Estimates for ideal, clean interfaces

* Pm-3m AuZn(111) on R-3c LaCuO3(01-12): ML-predicted r2SCAN+rVV10 separation work 3.5 J m-2
* tetragonal Ga2Te5(101)/monoclinic Cu2SnS3(010): ML-predicted r2SCAN+rVV10 separation work 0.9 J m-2
* orthorhombic YSi(001)/cubic VH2(111): ML-predicted r2SCAN+rVV10 separation work 1.6 J m-2
* tetragonal BiOF(001)/orthorhombic BaI2(100): ML-predicted r2SCAN+rVV10 separation work 0.3 J m-2
* Fm-3m Cu(110) on Pnma InSbS3(001): ML-predicted r2SCAN+rVV10 (remark: this method failed a lab check: work of separation) separation work 1.5 J m-2
* cubic ErMg(100)/tetragonal NbRu(101): ML-predicted r2SCAN+rVV10 separation work 3.2 J m-2
* cubic Cr3Si(100)/tetragonal In(110): ML-predicted r2SCAN+rVV10 separation work 2.5 J m-2
* rhombohedral TeO3(01-12)/cubic ZrO2(111): ML-predicted r2SCAN+rVV10 separation work 1.3 J m-2
* hexagonal Pt2Ge(10-10)/rhombohedral Mo3Te4(11-20): ML-predicted r2SCAN+rVV10 separation work 1.3 J m-2
* hexagonal Ru(0001)/orthorhombic Sc2Te3(001): ML-predicted r2SCAN+rVV10 (remark: this method failed a lab check: work of separation) separation work 1.8 J m-2
* cubic LaNi2(100)/hexagonal Sm(0001): ML-predicted r2SCAN+rVV10 separation work 2.4 J m-2
* F-43m NiMnSb(111) on P63/mmc CrSb(10-10): ML-predicted r2SCAN+rVV10 separation work 2.2 J m-2